TiAl(101) on a Ta2O5(111) substrate / ML-r²SCAN+rVV10 (remark: this method failed a lab check) / work of separation 1.83 J/m²
ZrTa2Nb in P4/mmm, (001) facet / an ML model of the study of adsorption in HSE06+D4 (starting from r²SCAN's structures) / HSE06-D4 adsorption energy of CO -3.83 eV